Estimated by a model fitted to DFT

Q: What does ML-predicted r2SCAN+rVV10 give for MgAu(111) (Pm-3m) with a Ni3S2(10-11) (R32) overlayer?
A: The work of separation W_sep is 1.65 J/m2.

Task: estimate the ML-predicted r2SCAN+rVV10 result for ZrGe2(010) (Cmcm) with a Ta4AlC3(0001) (P6_3/mmc) overlayer.
Answer: work of separation W_sep 4.46 J/m2

Q: What does ML-predicted r2SCAN+rVV10 give for I4/mmm Pt2Si(100) on I41/amd Mg2NF(101) (remark: this method failed a lab check: work of separation)?
A: The work of separation W_sep is 1.28 J/m2.

Task: estimate the ML-predicted r2SCAN+rVV10 result for LiTl(100) (Pm-3m) with a HfGe2(001) (Cmcm) overlayer.
Answer: work of separation W_sep 1.51 J/m2

Task: estimate the ML-predicted r2SCAN+rVV10 result for MoS2(0001) (R3m) with a Cs2PtC2(10-10) (P-3m1) overlayer.
Answer: work of separation W_sep 0.33 J/m2

Q: What does ML-predicted r2SCAN+rVV10 give for YAlO3(100) (Pnma) with a Pd3S(001) (Cmcm) overlayer (remark: this method failed a lab check: work of separation)?
A: The work of separation W_sep is 1.1 J/m2.

Q: What does ML-predicted r2SCAN+rVV10 give for KBr(110) (Fm-3m) with an Au2O3(110) (Fdd2) overlayer?
A: The work of separation W_sep is 0.96 J/m2.

Task: estimate the ML-predicted r2SCAN+rVV10 result for Li3P(0001) (P6_3/mmc) with a NbSb2(20-1) (C2/m) overlayer (remark: this method failed a lab check: work of separation).
Answer: work of separation W_sep 0.62 J/m2

Task: estimate the ML-predicted r2SCAN+rVV10 result for Hf2N2S(0001) (P-3m1) with a Re(10-10) (P6_3/mmc) overlayer (remark: this method failed a lab check: work of separation).
Answer: work of separation W_sep 2.85 J/m2

Task: estimate the ML-predicted r2SCAN+rVV10 result for the Zr(0001)/antifluorite-type Li2O(111) interface (remark: this method failed a lab check: a work of adhesion's change between two substrates).
Answer: work of separation W_sep 0.89 J/m2

Q: What does ML-predicted r2SCAN+rVV10 give for Bi2O2Te(103) (I4/mmm) with a Cu2SnTe3(010) (Imm2) overlayer (remark: this method failed a lab check: work of separation)?
A: The work of separation W_sep is 0.43 J/m2.

Task: estimate the ML-predicted r2SCAN+rVV10 result for Fm-3m NbN(100) on P63mc CdS(11-20) (remark: this method failed a lab check: work of separation).
Answer: work of separation W_sep 0.92 J/m2